Q: What does ML-r²SCAN give for Hf3Ti3Cr2Te8Se8 (Cmcm)?
A: The predicted energy band gap is 0.00 eV.

Task: estimate the ML-r2SCAN+rVV10 result for silver erbium tin oxide (AgErSnO4) (Imma, #74).
Answer: r2SCAN-BTE orientationally averaged lattice thermal conductivity at room temperature in the isotopically pure limit 2.66 W m⁻¹ K⁻¹

Task: estimate the ML-r2SCAN+rVV10 result for the (102) surface of LiSrAgSnS4 (I-4).
Answer: IP 5.29 eV

Q: What does ML-HSE give for a V_O (q = 0) center in magnesium cadmium oxide (MgCd2O3) (Cmc2_1, #36) (oxygen-rich environment)?
A: The defect formation energy is 3.21 eV.

Q: What does ML-HSE06 with spin–orbit coupling give for the In0.1875Ga0.8125As0.375Sb0.625/GaSb heterojunction grown on InAs(001) (remark: this method failed a lab check)?
A: The valence-band edge of In0.1875Ga0.8125As0.375Sb0.625 above that of GaSb is -0.12 eV.

Q: What does ML-r²SCAN give for RbScS2O2 (P1, #1) (for T = 300 K)?
A: The lattice contribution to thermal conductivity in the isotopically pure limit is 1.05 W m⁻¹ K⁻¹.

Q: What does ML-r²SCAN give for LaY2Mg3RhFe2 (Amm2, #38)?
A: The E_form is -0.14 eV atom⁻¹.

Q: What does ML-r²SCAN give for Ba3HfNb4O15 (P4bm)?
A: The electron effective mass m* is 1.10 m_0.

Task: estimate the ML-r2SCAN+rVV10 result for LiGaO2(100) (β-NaFeO2 structure) covered by Os(0001) (remark: this method failed a lab check).
Answer: interfacial work of separation 2.23 J/m2

Q: What does ML-r²SCAN give for barium palladium vanadium oxide (BaPdV2O8) (P-3, #147) (remark: without LO-TO splitting)?
A: The highest phonon wavenumber at q = 0 (without LO–TO splitting) is 946 cm-1.

Q: What does ML-r²SCAN give for scandium titanium vanadium nitride (Sc4Ti3VN8) (P6_3/mmc, #194)?
A: The compression modulus is 240 GPa.

Q: What does ML-r²SCAN give for a (10-11)-oriented surface of C7Pt6 (R-3m, #166)?
A: The E_vac − EF is 5.45 eV.